La2Cu5Al5 in Pmmm, orthorhombic / ML-r2SCAN meta-GGA / cohesive energy 4.18 eV per atom
Ta5Ti5Bi2 in Immm / ML-r2SCAN meta-GGA / cohesive energy 5.66 eV per atom
NaNp4Te5 in C2/m / ML-r2SCAN+rVV10 / cohesive energy 4.56 eV per atom
Na5InC12(BH4)2 in P2_1/m, monoclinic / ML-r2SCAN+rVV10 / cohesive energy 4.95 eV per atom
C2H4CaS8O2 in P-1, triclinic / ML-r2SCAN+rVV10 / cohesive energy 3.99 eV per atom
Hg2TeS in P-4m2 / ML-r2SCAN+rVV10 / cohesive energy 1.93 eV per atom
Au2Ti9Ru in C2/m, monoclinic / ML-r2SCAN meta-GGA / cohesive energy 4.96 eV per atom
TaV2Co3Ni12 in Pmmn / ML-r2SCAN meta-GGA / cohesive energy 5.02 eV per atom
ordered Cs0.5Rb0.5AuO in Cmce, orthorhombic / ML-r2SCAN+rVV10 / cohesive energy 3.47 eV per atom
PdTe3 in P-3m1, trigonal / ML-r2SCAN meta-GGA / cohesive energy 2.95 eV per atom
Ag3TeS3Cl in R3m, rhombohedral / ML-r2SCAN+rVV10 / cohesive energy 3.02 eV per atom
(NO2)2Zr4(NO3)(PO4)2F11 in P1, triclinic / ML-r2SCAN meta-GGA / cohesive energy 5.25 eV per atom
Y20Te2P10Se3 in P3m1 / ML-r2SCAN meta-GGA / cohesive energy 5.29 eV per atom
SrTa9Cu8SeO27 in Pmc2_1, orthorhombic / ML-r2SCAN+rVV10 / cohesive energy 6.49 eV per atom
Np3Rh4 in I-43d, cubic / ML-r2SCAN meta-GGA / cohesive energy 5.73 eV per atom
La2V6Re3Mo3 in P3m1, trigonal / ML-r2SCAN meta-GGA / cohesive energy 5.53 eV per atom
CoPt2Cu in P4/mmm, tetragonal / ML-r2SCAN meta-GGA / cohesive energy 5.19 eV per atom
Ba3Zr2Sc4 in P-3m1, trigonal / ML-r2SCAN meta-GGA / cohesive energy 3.59 eV per atom
SrAu5Zn2 in Immm, orthorhombic / ML-r2SCAN meta-GGA / cohesive energy 3.10 eV per atom
Ca12Fe7Au5O14 in C2/m, monoclinic / ML-r2SCAN meta-GGA / cohesive energy 5.06 eV per atom
Y3MgAsAu2Ga2 in Amm2 / ML-r2SCAN meta-GGA / cohesive energy 4.20 eV per atom
Ca6MgY2 in Immm / ML-r2SCAN meta-GGA / cohesive energy 2.44 eV per atom
LiAgZnSiSe4 in I-4, tetragonal / ML-r2SCAN+rVV10 / cohesive energy 3.48 eV per atom
LiInBr4 in P-42c, tetragonal / ML-r2SCAN+rVV10 / cohesive energy 2.92 eV per atom
Y6Zn5Sn in Immm, orthorhombic / ML-r2SCAN meta-GGA / cohesive energy 3.39 eV per atom
Fe3Te in P4/nmm, tetragonal / ML-r2SCAN meta-GGA / cohesive energy 4.04 eV per atom
PdGeS4 in C2/m, monoclinic / ML-r2SCAN+rVV10 / cohesive energy 3.81 eV per atom
CsCoC4O4 in C2/c, monoclinic / ML-r2SCAN meta-GGA / cohesive energy 5.58 eV per atom
Ca2IrGa6 in P-3m1, trigonal / ML-r2SCAN meta-GGA / cohesive energy 3.65 eV per atom
Ca3CdGa2 in P4/mmm, tetragonal / ML-r2SCAN meta-GGA / cohesive energy 2.59 eV per atom
NaCr3O6 in Cmcm / ML-r2SCAN meta-GGA / cohesive energy 5.06 eV per atom
CsLi4Sn2N3 in P1, triclinic / ML-r2SCAN meta-GGA / cohesive energy 3.17 eV per atom